# Properties predicted by machine learning for known or invented materials (not first-principles results)

Calculations on a (01-1) slab of CaSc2VO6 [P1, #1] (from the bulk band edges) with ML-DFT-r2SCAN yield an ionization potential of 4.49 eV.

Calculations on the cubic AcH2(111)/orthorhombic SrSnO3(001) interface, coincidence cell 2 with ML-r²SCAN+rVV10 (remark: this method failed a lab check) yield a W_sep of 2.51 J/m^2.

Calculations on the neutral copper vacancy in Cs10AuCu4Nb4SbO20 [C2, #5] (Cu-rich chemical potentials) with ML-DFT-r2SCAN yield a defect formation enthalpy ΔHf of 0.75 eV.

With ML-r²SCAN+rVV10 with HSE06 band edges, we obtain for cubic Li2Te(111) deposited on TiO2(101) [P4_2/mnm] a valence-band edge of Li2Te above that of TiO2 of 2.31 eV.

Calculations on monolayer GaSe in contact with Ru(11-20) with ML-r²SCAN+rVV10 yield an unrelaxed work of adhesion of 1.56 J/m^2.

With ML-r²SCAN+rVV10 with HSE06 band edges, we obtain for tetragonal MgF2(110) deposited on hexagonal CdBr2(0001) [4H polytype] a valence-band edge of MgF2 above that of CdBr2 of -3.57 eV.

Calculations on Y5AlBi3 [P-4, #81] with ML-r²SCAN+rVV10 yield an elastic shear modulus of 34.6 GPa.

Calculations on CrSi on GaN(0001) with ML-DFT-r2SCAN yield a specific interfacial energy of 1.95 J/m^2.

With ML-DFT-r2SCAN, we obtain for KLu(SeO4)2 [R-3, #148] a CBM effective mass of 0.61 m₀.

With ML-DFT-r2SCAN, we obtain for a (111) slab of Hg3PoO5 [P4_2/mcm, #132] a γ_surf of 0.38 J/m^2.

With ML-r²SCAN+rVV10, we obtain for I-42d CaGeN2(001) on Fd-3m MgAl2O4(100) (remark: this method failed a lab check) a W_sep of 3.49 J/m^2.

Calculations on NbSbO4 [P-1, #2] with ML-DFT-r2SCAN yield a heat of formation of -2.27 eV per atom.